{"formula": "La0.5Y0.5Al0.5In0.5O3/La0.5Y0.5Al0.5Sc0.5O3 on LSAT(001)", "xc": "an ML model of a dielectric-dependent hybrid with spin–orbit coupling", "remark": "this method failed a lab check", "conduction band offset of the second layer with respect to the first layer [eV]": 0.27}
{"formula": "K0.5Na0.5NbO3/NaSbO3, coherently strained to (001)-oriented NdGaO3", "xc": "an ML model of a dielectric-dependent hybrid with spin–orbit coupling", "remark": "this method failed a lab check", "conduction band offset of the second layer with respect to the first layer [eV]": -0.36}
{"formula": "SrZr0.25Hf0.75O3/BiGaO3, coherently strained to (001)-oriented BaTiO3", "xc": "an ML model of a dielectric-dependent hybrid with spin–orbit coupling", "remark": "this method failed a lab check", "conduction band offset of the second layer with respect to the first layer [eV]": -1.76}
{"formula": "BaTi0.5Ge0.5O3/SrTiO3 on Ba0.5Sr0.5TiO3(001)", "xc": "an ML model of a dielectric-dependent hybrid with spin–orbit coupling", "remark": "this method failed a lab check", "conduction band offset of the second layer with respect to the first layer [eV]": -0.74}
{"formula": "PbHf0.75Ti0.25O3/PbZr0.5Ti0.5O3 on KSbO3(001)", "xc": "an ML model of a dielectric-dependent hybrid with spin–orbit coupling", "remark": "this method failed a lab check", "conduction band offset of the second layer with respect to the first layer [eV]": 0.14}
{"formula": "KNbO3/KTa0.25Nb0.75O3 on BaSnO3(001)", "xc": "an ML model of a dielectric-dependent hybrid with spin–orbit coupling", "remark": "this method failed a lab check", "conduction band offset of the second layer with respect to the first layer [eV]": 0.07}
{"formula": "β-Al1.5In0.25Ga0.25O3/β-Al1.25In0.25Ga0.5O3, coherently strained to (010)-oriented β-Al1.5In0.25Ga0.25O3", "xc": "an ML model of a dielectric-dependent hybrid with spin–orbit coupling", "remark": "this method failed a lab check", "conduction band offset of the second layer with respect to the first layer [eV]": -0.24}
{"formula": "AgNb0.5Sb0.5O3/BaHf0.5Sn0.5O3 on Ba0.5Pb0.5ZrO3(001)", "xc": "an ML model of a dielectric-dependent hybrid with spin–orbit coupling", "remark": "this method failed a lab check", "conduction band offset of the second layer with respect to the first layer [eV]": 2.90}